Source of all values: a machine-learned model estimating the named method's output, not calculations or measurements. Some random noise has been added.

We consider the nearest-neighbour configuration of Fe on the Te sublattice and a vacancy left by a missing Te atom in monolayer MoTe2, for which the ML-estimated HSE06 neutral-pair binding energy (positive when the pair is more stable than its separate neutral parts) is about 0.69 eV.
Our ML-estimated HSE06 estimate of the binding energy (neutral pair relative to its separate neutral parts, positive if bound) for the nearest-neighbour configuration of an extra Co atom between lattice sites and one Cl atom in an interstitial position in bulk hexagonal BN is about 4.1 eV.
Method: ML-estimated HSE06; property: binding energy (energy released when two neutral defects form a neutral pair); structure: a pair of adjacent defects in InGaAs2 (P-4m2) comprising one Cu atom in place of a host In atom and substitutional vanadium on the Ga site; value: 0.98 eV.
In ML-estimated HSE06, the pair binding strength (energy by which the neutral pair lies below its separate neutral constituents) associated with the nearest-neighbour configuration of one Sb atom in place of a host Te atom and the W_Cd substitutional defect in CdTe is about 2.0 eV.
Turning to the nearest-neighbour pair of a single Se atom replacing O and As on the La sublattice in hexagonal La2O3 (remark: all defects neutral), the ML-estimated HSE06 pairwise binding energy amounts to 0.5 eV.
